Estimates, from a fitted model

For each compound: ML-estimated bandgap [eV]; ML-estimated bulk modulus K [gigapascals]
Cu2ZnSbS4, 1.52, 64
CaZrO0.16S2.84, 2.20, 77
CuGaS1.8Se0.2 (space group I-42d), 2.32, 89
Gd1.9Pr0.1CCl2 (space group P-3m1), 0.45, 42.5
ScGa2MoO6 (space group C2/c), 2.76, 173
BaCsCO3F, 6.13, 41.2
SnIn2SiS6, 2.07, 32.0
Cs2NaIn0.4Tl0.6Cl6, 3.66, 20.0